Properties predicted by machine learning (not simulated directly).

crystal & space group & case & method & remark & ionization potential [eV] \\
\hline
calcium manganese fluoride CaMnF6 & R-3, No. 148 & (10-11) surface plane & ML-r2SCAN+rVV10 & - & 9.08 \\
SmAlSF4 & P63/mmc & (0001) surface & ML-r2SCAN+rVV10 & 4f levels left out & 6.84 \\
manganese rhodium oxide MnRh2O4 & Pnma, No. 62 & (100) surface plane & ML-r2SCAN+U & - & 4.09 \\
barium beryllium oxide BaBe7O8 & P3m1, No. 156 & (11-20) surface plane & ML-r2SCAN & - & 5.60 \\
C17H18FeO(100) surface & P1, No. 1 & - & ML-r2SCAN+rVV10 & - & 4.46 \\
Y3BO3N2(0001) surface & P-6m2, No. 187 & - & ML-r2SCAN+rVV10 & - & 4.99 \\
ZnO & P63mc & (10-10) surface & ML-r2SCAN+U & - & 5.83 \\
silver gallium oxide AgGaO2 & P63/mmc, No. 194 & (0001) surface plane & ML-r2SCAN & - & 4.13 \\
Sr2BiSbO6(11-2) surface & C2/m, No. 12 & - & ML-r2SCAN & - & 5.58 \\
KCdAs & Pbca & (001) surface & ML-r2SCAN & - & 2.14 \\
yttrium bismuth oxide Y3BiO7 & Cmcm, No. 63 & (011) surface plane & ML-r2SCAN & - & 6.07 \\
lithium indium oxide LiInO2 & R-3m, No. 166 & (10-14) surface plane & ML-r2SCAN+rVV10 & - & 5.73 \\
Sr2Y2O5 & P1 & (10-2) surface & ML-r2SCAN+rVV10 & - & 4.20 \\
güggenite (Cu2MgO3) & - & (001) surface plane & ML-r2SCAN & - & 3.68 \\
RbCd2AgBi2S6(010) surface & P21/c, No. 14 & - & ML-r2SCAN & - & 5.15 \\
Ra3Fe4O9 & P-1 & (001) surface & ML-r2SCAN & - & 3.78 \\